Estimated by a model fitted to DFT

hexagonal YB2(10-11)/half-Heusler LiZnN(110) | ML-predicted r2SCAN+rVV10 (remark: this method failed a lab check: work of separation) | W_sep: 2.35 J m⁻²
β′-TaRu(110)/cubic PbSe(100) | ML-predicted r2SCAN+rVV10 (remark: this method failed a lab check: work of separation) | W_sep: 2.14 J m⁻²
orthorhombic Ru4Si3(001)/orthorhombic TiSi(210) | ML-predicted r2SCAN+rVV10 | W_sep: 3.16 J m⁻²
trigonal CaMg2Sb2(0001)/rhombohedral TlSbTe2(0001) | ML-predicted r2SCAN+rVV10 | W_sep: 0.5 J m⁻²
rock-salt CdO(100)/orthorhombic antiperovskite Ba3GeO(010) | ML-predicted r2SCAN+rVV10 | W_sep: 0.95 J m⁻²
Ga(010) on TiSi2(111) (C49 structure) | ML-predicted r2SCAN+rVV10 (remark: this method has passed no lab check, and failed one on pairs that react) | W_sep: 1.79 J m⁻²
monoclinic Ni3Sn4(001)/cubic ZnSe(100) | ML-predicted r2SCAN+rVV10 (remark: this method failed a lab check: work of separation) | W_sep: 0.83 J m⁻²
fcc Ac(100)/hexagonal VP(10-10) | ML-predicted r2SCAN+rVV10 | W_sep: 2.37 J m⁻²